Rough figures, taken from calculations and perturbed at random

approximate DFT-r2SCAN predicts that vanadium migration by the interstitial mechanism in GeO2 (P42/mnm) (rutile, charge +2, unpaired electrons: 3) has an E_mig along [0 0 1] of 1.5 eV.
approximate DFT-r2SCAN gives S interstitial migration in α-quartz silicon(IV) oxide (q=-2) an E_mig along [0 0 1] of 0.47 eV.
approximate DFT-r2SCAN gives Cl interstitial migration in fluorite-type calcium difluoride (q=-1) (remark: In r2SCAN a form with the displaced host atom further from the guest, or the host further rearranged, lies up to 0.5 eV below the lowest compact form; The lowest form's or the saddle's largest moves, in the smaller cell and then in HSE06, add up to over 0.8 Å, so HSE06's value is less sure) a 3D migration barrier of 0.81 eV.
approximate DFT-r2SCAN predicts that As interstitial migration in bixbyite yttrium sesquioxide (q=+3) has a 3D migration barrier of 1.99 eV.
approximate DFT-HSE06 predicts that Cr migration by the interstitial mechanism in SnO2 (P42/mnm) (rutile, charge +3, unpaired electrons: 3) (remark: By the program's test, r2SCAN's top is a crossing of two electronic states, and not a smooth saddle) has an E_mig along [0 0 1] of 1.71 eV.
approximate DFT-r2SCAN predicts that Hf interstitial migration in wurtzite aluminium nitride (q=+4) (remark: In r2SCAN a form with the displaced host atom further from the guest, or the host further rearranged, lies up to 0.6 eV below the lowest compact form) has a migration barrier within the (0 0 1) plane of 2.39 eV.
approximate DFT-r2SCAN gives In interstitial migration in rhombohedral yttrium oxide fluoride (q=+1) a migration barrier within the (0 0 1) plane of 2.04 eV.
approximate DFT-r2SCAN gives Na interstitial migration in wurtzite zinc monoxide (q=+1) a migration barrier within the (0 0 1) plane of 0.55 eV.
approximate DFT-HSE06 predicts that F migration by the vacancy mechanism in LaAlO3 (R-3c) (rhombohedral, on O's site, paired with a vacancy of O, charge +3) (remark: The guest and the vacancy have formal charges of one sign, so they may repel, and be kept together only by the definition) has a 3D migration barrier of 0.58 eV.
approximate DFT-r2SCAN predicts that V_Ru-mediated Ga_Ru diffusion in hcp elemental ruthenium has a 3D migration barrier of 2.23 eV.
approximate DFT-r2SCAN predicts that Cu interstitial migration in zircon-type hafnium(IV) silicate (q=+1) has an E_mig along [0 0 1] of 0.33 eV.
approximate DFT-r2SCAN predicts that V_S-mediated N_S diffusion in bulk 2H-moly disulfide (q=-1, unpaired electrons: 2) has a migration barrier within the (0 0 1) plane of 3.08 eV.
approximate DFT-r2SCAN predicts that Cu migration by the interstitial mechanism in SiC (F-43m) (3C, charge +1) has a 3D migration barrier of 2.05 eV.
approximate DFT-HSE06 gives In interstitial migration in zinc blende gallium(III) antimonide (q=+1) a 3D migration barrier of 1.75 eV.
approximate DFT-r2SCAN predicts that V_Ge-mediated As_Ge diffusion in diamond-cubic germanium (q=-2, unpaired electrons: 1) (remark: At the lowest form or the saddle a carrier is only weakly bound, and spreads over much of the supercell; The program warned of excitonic_instability at the lowest form or on the highest hop, so an electronic state may not be the lowest) has a 3D migration barrier of 0.46 eV.
approximate DFT-r2SCAN predicts that Pt interstitial migration in wurtzite beryllium monoxide (q=0) has a migration barrier within the (0 0 1) plane of 1.37 eV.
approximate DFT-r2SCAN predicts that Zr interstitial migration in bixbyite scandium sesquioxide (q=+4) has a 3D migration barrier of 2.62 eV.
approximate DFT-r2SCAN predicts that Ca migration by the vacancy mechanism in GaN (P63mc) (wurtzite, on Ga's site, paired with a vacancy of Ga, charge -4) (remark: The guest and the vacancy have formal charges of one sign, so they may repel, and be kept together only by the definition) has a migration barrier within the (0 0 1) plane of 2.64 eV.
approximate DFT-r2SCAN gives V_Rh-mediated W_Rh diffusion in fcc elemental rhodium a 3D migration barrier of 1.76 eV.
approximate DFT-HSE06 predicts that C interstitial migration in tetragonal strontium titanium trioxide (q=+4) has a 3D migration barrier of 2.06 eV.
approximate DFT-r2SCAN gives Cu migration by the interstitial mechanism in Si (Fd-3m) (diamond-cubic, charge +1) a 3D migration barrier of 0.08 eV.
approximate DFT-r2SCAN predicts that Pd interstitial migration in tetragonal tin(II) oxide (q=0) has a migration barrier within the (0 0 1) plane of 0.83 eV.
approximate DFT-r2SCAN predicts that Ni interstitial migration in orthorhombic disilicon dinitride oxide (q=+1, unpaired electrons: 1) has an E_mig along [0 0 1] of 0.04 eV.
approximate DFT-r2SCAN gives Br interstitial migration in zinc blende ZnS (q=+1) a 3D migration barrier of 0.7 eV.